| Formula | Method | Remark | ε(0) |
|---|---|---|---|
| Si–Li–Zr–O glass (23 at.% Si, 10 at.% Li, 5.4 at.% Zr and 61.7 at.% O) | ML-r2SCAN | a learned potential made the glass | 6.7 |
| Si–Sr–Li–O glass (23.9 at.% Si, 8.8 at.% Sr, 7.2 at.% Li and 60.2 at.% O) | ML-r2SCAN | a learned potential made the glass | 7.0 |
| amorphous Al59Ni41 oxide | ML-r2SCAN | a learned potential made the glass | 10 |
| SiTeS glass (atomic ratio Si:Te:S = 31:41:28) | ML-r2SCAN | a learned potential made the glass | 8 |
| amorphous Nb51Cr39W10 oxide | ML-r2SCAN | a learned potential made the glass | 18 |
| Si–B–Y–O glass (20.8 at.% Si, 10.4 at.% B, 4.7 at.% Y and 64.2 at.% O) | ML-r2SCAN | a learned potential made the glass | 5.2 |
| Si–Zr–Al–O–N glass (18.4 at.% Si, 11 at.% Zr, 6 at.% Al, 58.1 at.% O and 6.5 at.% N) | ML-r2SCAN | a learned potential made the glass | 9 |
| Mg–Al–O–N glass (36.3 at.% Mg, 14.8 at.% Al, 29.8 at.% O and 19.1 at.% N) | ML-r2SCAN | a learned potential made the glass | 10 |
| amorphous Si94W6 oxynitride with 50% N | ML-r2SCAN | a learned potential made the glass | 6.7 |
| Hf–Si–Ba–O glass (23 at.% Hf, 7.3 at.% Si, 4.5 at.% Ba and 65.2 at.% O) | ML-r2SCAN | a learned potential made the glass | 14 |
| GeSiTe glass (atomic ratio Ge:Si:Te = 8:37:55) | ML-r2SCAN | a learned potential made the glass | 12 |
| Ti₂₉Si₄.₃O₆₆.₇ glass | ML-r2SCAN | a learned potential made the glass | 24 |
| amorphous Si81Ca19 oxide | ML-r2SCAN | a learned potential made the glass | 5.5 |
| Ta–Zr–O glass (19.5 at.% Ta, 10.5 at.% Zr and 69.9 at.% O) | ML-r2SCAN | a learned potential made the glass | 20 |
| amorphous Sc53Cu25Al22 oxide | ML-r2SCAN | a learned potential made the glass | 16 |
| Hf–Si–Nb–O glass (17.7 at.% Hf, 8.1 at.% Si, 6.5 at.% Nb and 67.7 at.% O) | ML-r2SCAN | a learned potential made the glass | 14 |
| amorphous Y39Si33B28 oxide | ML-r2SCAN | a learned potential made the glass | 9 |
| Sn₂₈.₇Si₄.₇O₆₆.₇ glass | ML-r2SCAN | a learned potential made the glass | 13 |
| Zn–Mg–Al–O glass (25.8 at.% Zn, 13.4 at.% Mg, 8.6 at.% Al and 52.2 at.% O) | ML-r2SCAN | a learned potential made the glass | 11 |
| B–Bi–Ti–O glass (26.6 at.% B, 11.5 at.% Bi, 1.6 at.% Ti and 60.3 at.% O) | ML-r2SCAN | a learned potential made the glass | 11 |
| amorphous In47Sn35Te18 oxide | ML-r2SCAN | a learned potential made the glass | 16 |
| amorphous Zr78Sc13Cr9 oxide | ML-r2SCAN | a learned potential made the glass | 23 |
| amorphous Ge32Se50Te18 | ML-r2SCAN | a learned potential made the glass | 11 |
| Si–Ta–Lu–O glass (24.1 at.% Si, 6.5 at.% Ta, 2 at.% Lu and 67.4 at.% O) | ML-r2SCAN | a learned potential made the glass | 5.8 |
| Ta–Zr–Ge–O glass (25.6 at.% Ta, 1.7 at.% Zr, 1.7 at.% Ge and 70.9 at.% O) | ML-r2SCAN | a learned potential made the glass | 18 |
| amorphous Si82Li10P8 oxide | ML-r2SCAN | a learned potential made the glass | 4.3 |
| amorphous Hf82Te18 oxide | ML-r2SCAN | a learned potential made the glass | 18 |
| amorphous Mg54B46 oxynitride with 9% N | ML-r2SCAN | a learned potential made the glass | 8 |
| amorphous Hf40Zr38La22 oxide | ML-r2SCAN | a learned potential made the glass | 22 |
| amorphous Ta42Bi34Nb13Ti11 oxide | ML-r2SCAN | a learned potential made the glass | 25 |
| Al–Mg–O–N glass (33.4 at.% Al, 13 at.% Mg, 34.3 at.% O and 19.3 at.% N) | ML-r2SCAN | a learned potential made the glass | 9 |
| amorphous Si88Al12 oxynitride with 82% N | ML-r2SCAN | a learned potential made the glass | 8 |